ML estimates (not simulated directly)

| Crystal | Symmetry | System | Theory | Remark | Result |
|---|---|---|---|---|---|
| glassy Pb$_{0.53}$Ti$_{0.47}$O$_{1.47}$ | - | - | ML-r²SCAN+rVV10 | a learned potential made the glass | per-atom formation energy -2.44 eV atom⁻¹ |
| crystalline Mo$_{3}$Ni/a-ZrO$_{2}$ interface, with 7 interfacial O atoms per nm² | - | - | ML-r²SCAN | a learned potential made the glass | ideal work of separation with unrelaxed surfaces 2.52 J/m^2 |
| NbCuSi2 | P4/nmm | (001) surface | ML-RPBE | - | energy of nitrogen adsorption with the revised Perdew–Burke–Ernzerhof (RPBE) functional -0.36 eV |
| Fd-3m MgCu2(110) on Fm-3m Li2Te(111) | - | - | ML-r²SCAN+rVV10 with HSE06 band edges | this method failed a lab check | n-type Schottky barrier height 1.08 eV |
| amorphous B65Ta17W12Sr6 oxide | - | - | ML-r²SCAN with HSE06's shift | a learned potential made the glass; this method failed a lab check | estimated optical band gap E$_{g}$ from the Tauc plot 4.63 eV |
| Mg4SeSO6F4 | Pnma | (101) surface, from the bulk band edges | ML-HSE | - | VBM depth below vacuum 8.28 eV |
| amorphous SiO$_{2}$/HfO$_{2}$ stack with an oxide layer whose cations are 75% gadolinium and 25% cesium | - | - | ML-r²SCAN | a learned potential made the glass; this method failed a lab check; the HfO2 is largely crystalline | threshold voltage shift -0.795 V |
| CaCrSnS4 | Imma | - | ML-r²SCAN | - | estimated electronic band gap 0.00 eV |
| Zr3Fe on AlN(0001) | - | - | ML-r²SCAN with HSE06 band edges | this method failed a lab check | n-type Schottky barrier height 2.73 eV |
| orthorhombic Ir$_{4}$Sc$_{4}$Y$_{3}$ | Immm | - | ML-r²SCAN | - | E$_{f}$ -0.84 eV atom⁻¹ |
| tetragonal RbBSe$_{2}$ | I4/mcm | - | ML-HSE06, on the structure from r²SCAN+rVV10 | - | ε$_{∞}$ (HSE06) 4.07 |
| Al$_{0.75}$Ga$_{0.25}$As$_{0.25}$Sb$_{0.75}$–SiGe (90.625% Ge) heterointerface, pseudomorphic on GaSb(110) | - | - | ML-HSE06 with spin–orbit coupling | this method failed a lab check | conduction band offset (Si$_{0.09375}$Ge$_{0.90625}$ relative to Al$_{0.75}$Ga$_{0.25}$As$_{0.25}$Sb$_{0.75}$) -1.32 eV |